Surrogate-model predictions for materials that may not exist:

[ML-r2SCAN] a-HfO2/crystalline HfN interface (remark: a learned potential made the glass; this method failed a lab check): effective work function = 3.55 eV
[ML-r2SCAN] a-Al2O3/crystalline Ni3Mo interface (remark: a learned potential made the glass; this method failed a lab check): effective work function = 4.60 eV
[ML-r2SCAN] a-HfO2/largely disordered Be3Ni interface, with 7 interfacial O atoms per nm² (remark: a learned potential made the glass; this method failed a lab check): effective work function = 3.71 eV
[ML-r2SCAN] a-ZrO2/Ag3Sc interface, with 7 interfacial O atoms per nm² (remark: a learned potential made the glass; this method failed a lab check): effective work function = 4.18 eV
[ML-r2SCAN] a-Al2O3/crystalline IrN interface (remark: a learned potential made the glass; this method failed a lab check): effective work function = 4.91 eV
[ML-r2SCAN] a-ZrO2/Ir3Pd interface (remark: a learned potential made the glass; this method failed a lab check): effective work function = 4.80 eV
[ML-r2SCAN] PbTa on amorphous Al2O3 with 4.5 O/nm² between them (remark: a learned potential made the glass; this method failed a lab check): effective work function = 4.52 eV
[ML-r2SCAN] a-ZrO2/BeZr interface, with 2 interfacial O atoms per nm² (remark: a learned potential made the glass; this method failed a lab check): effective work function = 3.61 eV
[ML-r2SCAN] crystalline TaZrC2 on amorphous HfSiO4 (remark: a learned potential made the glass; this method failed a lab check): effective work function = 4.19 eV
[ML-r2SCAN] a-Al2O3/Ti3Sr interface, with 7 interfacial O atoms per nm² (remark: a learned potential made the glass; this method failed a lab check): effective work function = 3.09 eV
[ML-r2SCAN] a-Al2O3/crystalline Cr3Be interface, with 2 interfacial O atoms per nm² (remark: a learned potential made the glass; this method failed a lab check): effective work function = 4.28 eV
[ML-r2SCAN] a-ZrO2/crystalline WN interface (remark: a learned potential made the glass; this method failed a lab check): effective work function = 3.96 eV